Surrogate-model predictions for materials that may not exist.

* Ag3Sn(100) deposited on Ga2AsP(001) [zincblende (100)]: ML-r²SCAN+rVV10 (remark: this method failed a lab check) work of separation 1.10 J/m²
* non-crystalline Si12Se57S31 (at.%): ML-r²SCAN (remark: a learned potential made the glass) static dielectric constant 5.97
* NaSr2As3O10 in P222, evaluated at temperature T = 300 K: ML-r²SCAN+rVV10 isotopically pure lattice thermal conductivity 1.13 W/(m K)
* LuInO3 in R-3: ML-HSE06, on the structure from r²SCAN electronic permittivity 3.89
* strontium niobium oxide (Sr4Nb2O9) in P-3c1: ML-G0W0 with spin-orbit coupling estimated band gap 6.04 eV
* CrNi2Pd9 in P4/mmm: ML-r²SCAN plasma frequency 4.46 eV
* β-Ca, dilute limit of As doping: ML-r²SCAN heat of solution from its element -2.11 eV
* β-Al0.5In0.5GaO3/β-Al1.25In0.5Ga0.25O3 heterojunction, (−201) orientation, at the in-plane lattice constant of β-Al0.25Ga1.75O3: an ML model of a dielectric-dependent hybrid + SOC (remark: this method failed a lab check) electron barrier from the first layer into the second 0.53 eV
* amorphous W17As8Te47Se28: ML-r²SCAN+rVV10 (remark: a learned potential made the glass) formation energy -0.12 eV/atom
* non-crystalline Si0.7Ge0.19Hf0.11O1.53N0.31: ML-r²SCAN with HSE06's shift (remark: a learned potential made the glass; this method failed a lab check) estimated Tauc gap 4.93 eV
* silver zinc manganese fluoride (Ag2ZnMnF8) in I-4m2: ML-HSE06 estimated band gap 0.72 eV
* barium tin telluride (Ba3SnTe4) in Cmmm: ML-HSE06 formation energy -1.53 eV per atom